Machine-learning estimates, not calculations

Im-3m W(110) on Fm-3m Rb2PtCl6(110) / surrogate r²SCAN+rVV10 (remark: this method failed a lab check: work of separation) / work of separation: 1.1 J/m²
Im-3m Ta(110) on Pmmn Cu3Sn(100) / surrogate r²SCAN+rVV10 / work of separation: 3.64 J/m²
calcium (100) (Fm3̄m) on cadmium cyanamide (011̄2) (R3̄m) / surrogate r²SCAN+rVV10 (remark: this method failed a lab check: work of separation) / work of separation: 1.46 J/m²
Mn₂Au (001) (I4/mmm) on calcium titanate (010) (Pnma) / surrogate r²SCAN+rVV10 (remark: this method failed a lab check: work of separation) / work of separation: 1.99 J/m²
CuAu₃ (110) (Pm3̄m) on indium (110) (I4/mmm) / surrogate r²SCAN+rVV10 / work of separation: 2.28 J/m²
Nb₆C₅ (021) (C2/m) on hafnium (0001) (P6₃/mmc) / surrogate r²SCAN+rVV10 / work of separation: 4.69 J/m²
dysprosium (101̄1) (P6₃/mmc) on rhenium (0001) (P6₃/mmc) / surrogate r²SCAN+rVV10 / work of separation: 3.82 J/m²
niobium (100) (Im3̄m) on indium phosphide (110) (F4̄3m) / surrogate r²SCAN+rVV10 (remark: this method failed a lab check: work of separation) / work of separation: 3.4 J/m²
PtCoO₂ (0001) (R3̄m) on Gd₂BiO₂ (101) (I4/mmm) / surrogate r²SCAN+rVV10 / work of separation: 3.76 J/m²
rhodium (111) (Fm3̄m) on dicobalt boride (110) (I4/mcm) / surrogate r²SCAN+rVV10 / work of separation: 4.84 J/m²
P4/mmm FeNi(001) on I4/mmm SrGa4(112) / surrogate r²SCAN+rVV10 / work of separation: 2.57 J/m²
LaRu₂ (111) (Fd3̄m) on vanadium (110) (Im3̄m) / surrogate r²SCAN+rVV10 / work of separation: 3.41 J/m²
P63/mmc Ru(10-11) on I4/m Nb4N5(001) / surrogate r²SCAN+rVV10 / work of separation: 3.11 J/m²
nickel subsulfide (101̄1) (R32) on cesium chloride (100) (Pm3̄m) / surrogate r²SCAN+rVV10 (remark: this method failed a lab check: work of separation) / work of separation: 0.62 J/m²
copper dialuminide (211) (I4/mcm) on trititanium aluminide (0001) (P6₃/mmc) / surrogate r²SCAN+rVV10 / work of separation: 3.61 J/m²
Pm-3m ScPt(110) on P63/mmc CaIn2P2(10-10) / surrogate r²SCAN+rVV10 (remark: this method failed a lab check: work of separation) / work of separation: 0.97 J/m²
R3m NiS(02-21) on P63/mmc Hf(0001) / surrogate r²SCAN+rVV10 / work of separation: 4 J/m²
Pm-3m YbPd(111) on P42/mnm TiO2(101) / surrogate r²SCAN+rVV10 (remark: this method failed a lab check: work of separation) / work of separation: 1.75 J/m²
niobium nitride (101̄1) (P6̄m2) on strontium zinc oxide (001) (Pnma) / surrogate r²SCAN+rVV10 (remark: this method failed a lab check: work of separation) / work of separation: 2.58 J/m²
tungsten (111) (Im3̄m) on sodium iodide (100) (Fm3̄m) / surrogate r²SCAN+rVV10 (remark: this method failed a lab check: work of separation) / work of separation: 0.63 J/m²
Fd-3m HfMo2(110) on Fd-3m Si(110) / surrogate r²SCAN+rVV10 (remark: this method failed a lab check: work of separation) / work of separation: 4.59 J/m²
Ca₄As₂O (101) (I4/mmm) on lithium antimonide (111) (Fm3̄m) / surrogate r²SCAN+rVV10 / work of separation: 1.02 J/m²
ruthenium aluminide (100) (Pm3̄m) on magnesium tetraboride (101) (Pnma) / surrogate r²SCAN+rVV10 (remark: this method failed a lab check: work of separation) / work of separation: 4.04 J/m²
yttrium disilicide (001) (I4₁/amd) on lanthanum aluminate (100) (Pm3̄m) / surrogate r²SCAN+rVV10 (remark: this method failed a lab check: work of separation) / work of separation: 1.55 J/m²